A fitted model's guesses for real and hypothetical materials:

We ran ML-BEEF-vdW, on RPBE's structures on the (1 1 0) face of FeNi₂AuN in P4/mmm and found that its adsorption energy of CH3 by BEEF-vdW is 0.51 eV. We ran ML-r²SCAN+rVV10 on amorphous (HfO₂)₀.₄₂₉(GeO₂)₀.₃₄₄(Ta₂O₅)₀.₁₄₇(Ga₂O₃)₀.₀₈ (remark: a learned potential made the glass) and found that its Young's modulus is 97 GPa. We ran an ML model of a dielectric-dependent hybrid + SOC on a β-(InₓGa₁₋ₓ)₂O₃ (x = 0.125)/β-(AlₓIn₁₋ₓ)₂O₃ (x = 0.75) heterostructure, coherently strained to (001)-oriented β-Ga₂O₃ (remark: this method failed a lab check) and found that its hole barrier from the first layer into the second is 0.28 eV. We ran ML-r²SCAN on Ho2Al4NiPt in P-3m1 and found that its energy of formation is -0.85 eV/atom. We ran ML-r²SCAN+rVV10 on C₁₄H₁₂O₁₀Pb₂S₂ in P2₁/c and found that its hole mass is 3.5 m_e. When RbYSe₂ in R3̄m is calculated with ML-r²SCAN and r²SCAN+rVV10, the static permittivity is 10.9. We ran ML-r²SCAN on Mg4Te3S in R3m and found that its mean lattice thermal conductivity with one isotope of each element at 300 K by the Boltzmann equation in r2SCAN is 8.3 W/(m K). When CuBa₂Ti₃(PO₄)₆ in P1 is calculated with ML-r²SCAN+U, the shear modulus is 40.3 GPa. We ran ML-r²SCAN on MgF₂ in P6̄2m (remark: without LO-TO splitting) and found that its top optical phonon is 546 cm-1. We ran ML-r²SCAN+rVV10 with HSE06 band edges on the Pnma NiGe(001)/Fm3̄m MgO(100) interface, coincidence cell 2 (remark: this method failed a lab check) and found that its electron barrier is 3.32 eV. When RbTa₈P₂Ru₆S₃ in P4̄m2 is calculated with ML-r²SCAN+rVV10, the energy of formation is -0.74 eV/atom. We ran ML-r²SCAN on Hf3Nb on amorphous Al2O3 (remark: a learned potential made the glass; this method failed a lab check) and found that its effective work function is 3.68 eV.